ScSbO₃ (P2₁/m, no. 11), Sb-on-Sc antisite (SbSc), optimal growth conditions for forming the defect by ML-r2SCAN+rVV10 with HSE06 band edges (remark: further charges may be stable) => formation energy ΔEf with the Fermi level at the center of the bandgap 0.8 eV